Calculated results with some random noise added

approximate HSE06 hybrid DFT gives fluorine at the oxygen position next to hydrogen in an interstitial position (F_O–H_i) in zincite (ZnO) (remark: F_O–H_i(+2) is lower with its parts further apart) a (2+/0) CTL above the VBM of 2.33 eV. approximate HSE06 hybrid DFT predicts that a vacancy of Hf next to interstitial H in HfZrO4 (Pc) (an ordered alloy) (remark: v_Hf–H_i(-5) may not be converged) has a (3−/5−) CTL above the VBM of 4.6 eV. approximate HSE06 hybrid DFT predicts that Mg on Ti's site next to Y on Ti's site in anatase TiO2 (I41/amd) (remark: the host may rearrange around Mg_Ti–Y_Ti(0)) has a (0/−) CTL above the VBM of 0.76 eV. approximate HSE06 hybrid DFT gives magnesium at the silicon position next to sulfur at the carbon position (MgSi–SC) in 4H-SiC a (+/0) CTL above the VBM of 0.99 eV. approximate HSE06 hybrid DFT gives F on O's site next to Zr on Al's site in α-Al2O3 (R-3c) (remark: some electrons of F_O–Zr_Al(-3) may be the host's own) a (2−/3−) CTL above the VBM of 7.93 eV. approximate HSE06 hybrid DFT predicts that aluminum at the zirconium position next to aluminum at the zirconium position (AlZr–AlZr) in baddeleyite (ZrO2) has a (0/2−) CTL above the VBM of 1.77 eV. approximate HSE06 hybrid DFT predicts that carbon at the oxygen position next to hafnium at the indium position (CO–HfIn) in bixbyite In2O3 (remark: C_O–Hf_In(+7) may not be converged; the host may rearrange around C_O–Hf_In(+5); C_O–Hf_In(+5) may not be converged) has a (7+/5+) CTL above the VBM of 1.09 eV. approximate HSE06 hybrid DFT gives N on O's site next to a vacancy of O in HfSiO4 (I41/amd) (remark: the host may rearrange around N_O–v_O(+6); N_O–v_O(+6) may not be converged) a (6+/3+) CTL above the VBM of 0.28 eV. approximate HSE06 hybrid DFT gives tin at the indium position next to the phosphorus vacancy (SnIn–VP) in zincblende InP (F-43m) (remark: at or just beyond a band edge in HSE06) a (0/−) CTL above the VBM of 1.31 eV. approximate HSE06 hybrid DFT predicts that a substitutional germanium impurity next to a substitutional oxygen impurity (GeC–OC) in cubic diamond (C) has a (+/0) CTL above the VBM of 2 eV. approximate HSE06 hybrid DFT predicts that Al on Ga's site next to Zn on Ga's site in wurtzite GaN (P63mc) has a (0/−) CTL above the VBM of 0.33 eV. approximate HSE06 hybrid DFT predicts that a substitutional gold impurity next to a substitutional germanium impurity (AuSi–GeSi) in diamond cubic Si (remark: at or just beyond a band edge in HSE06) has a (−/2−) CTL above the VBM of 1.38 eV. approximate HSE06 hybrid DFT predicts that gallium at the tin position next to the oxygen vacancy (GaSn–VO) in rutile SnO2 (remark: at or just beyond a band edge in HSE06) has a (+/0) CTL above the VBM of 3.02 eV. approximate HSE06 hybrid DFT gives carbon at the oxygen position next to yttrium at the hafnium position (CO–YHf) in monoclinic HfO2 (P21/c) a (3+/2+) CTL above the VBM of 2.35 eV. approximate HSE06 hybrid DFT gives magnesium at the silicon position next to sulfur at the oxygen position (MgSi–SO) in α-quartz SiO2 a (2+/0) CTL above the VBM of 2.84 eV. approximate HSE06 hybrid DFT gives hafnium at the gallium position next to nitrogen at the oxygen position (HfGa–NO) in monoclinic Ga2O3 a (2+/+) CTL above the VBM of 1.58 eV. approximate HSE06 hybrid DFT gives an aluminum–nitrogen divacancy (VAl–VN) in wurtzite AlN a (3+/2+) CTL above the VBM of 0.18 eV. approximate HSE06 hybrid DFT predicts that N on S's site next to a vacancy of S in 2H-MoS2 (P63/mmc) has a (0/−) CTL above the VBM of 0.5 eV. approximate HSE06 hybrid DFT gives oxygen at the fluorine position next to interstitial fluorine (O_F–F_i) in CaF2 (Fm-3m) (remark: O_F–F_i(+2) has rearranged away from the named sites; O_F–F_i(+1) has rearranged away from the named sites) a (2+/+) CTL above the VBM of 0.52 eV. approximate HSE06 hybrid DFT gives N on P's site next to a vacancy of Ga in zinc-blende GaP (F-43m) (remark: N_P–v_Ga can rearrange into a lower defect) a (0/−) CTL above the VBM of 0.2 eV. approximate HSE06 hybrid DFT gives the oxygen vacancy next to hydrogen in an interstitial position (V_O–H_i) in wurtzite BeO (remark: the atom fills the vacancy) a (3+/+) CTL above the VBM of 1.71 eV. approximate HSE06 hybrid DFT predicts that hafnium at the germanium position next to yttrium at the germanium position (HfGe–YGe) in alpha-quartz GeO2 (remark: the host may rearrange around Hf_Ge–Y_Ge(+1); a lower state of Hf_Ge–Y_Ge(+1) may be missing; the host may rearrange around Hf_Ge–Y_Ge(+2)) has a (2+/+) CTL above the VBM of 0.52 eV. approximate HSE06 hybrid DFT gives an oxygen divacancy (VO–VO) in sinoite (Si2N2O) (remark: v_O–v_O(+4) may not be converged) a (4+/2+) CTL above the VBM of 0.64 eV. approximate HSE06 hybrid DFT gives tungsten at the indium position next to interstitial oxygen (W_In–O_i) in InGaZnO4 (P2/m) (an ordered alloy) (remark: the host may rearrange around W_In–O_i(0)) a (+/0) CTL above the VBM of 3.13 eV.